| Compound | Method | Remark | Formation energy E_f [eV atom⁻¹] |
|---|---|---|---|
| glassy Ga₇₁Si₂₄Se₅ | ML-r²SCAN+D3 | a learned potential made the glass | -0.44 |
| glassy Te₅₉Ge₄₁ | ML-r²SCAN+D3 | a learned potential made the glass | 0.05 |
| amorphous Si50Al50 oxynitride with 22% N | ML-r²SCAN | a learned potential made the glass | -2.53 |
| glassy As₅₇Te₄₃ | ML-r²SCAN+D3 | a learned potential made the glass | 0.12 |
| amorphous Ti74Si26 oxide | ML-r²SCAN | a learned potential made the glass | -2.88 |
| amorphous Si59Y27Ti7Ta7 oxide | ML-r²SCAN | a learned potential made the glass | -3.17 |
| glassy Si₀.₅₉Y₀.₂₁Ta₀.₁₁Ti₀.₀₉O₁.₃₅N₀.₄ | ML-r²SCAN | a learned potential made the glass | -2.64 |
| glassy Si₀.₆₉Ta₀.₃₁O₁.₈₂N₀.₂₂ | ML-r²SCAN | a learned potential made the glass | -2.67 |